{"compound": "CaMnSiS₄", "space_group": "Pmn2₁", "system": "S-site vacancy (V(S)), growth conditions most conducive to defect formation", "method": "ML-r2SCAN with HSE06 band edges", "remark": "further charges may be stable", "formation energy with Fermi level in mid gap [eV]": 1.91}
{"compound": "Ag₂Au₂Zn", "space_group": "Cmc2₁", "method": "ML-r²SCAN", "shear modulus [GPa]": 26.1}
{"compound": "Sc₃Si₅/c-BN (110)", "method": "ML-r2SCAN with HSE06 band edges", "remark": "this method failed a lab check", "electron barrier [eV]": 2.71}
{"compound": "Ca₃MnAl₂O₈", "space_group": "Cmmm", "system": "(131) face, from the bulk band edges", "method": "ML-HSE", "ionization potential [eV]": 7.17}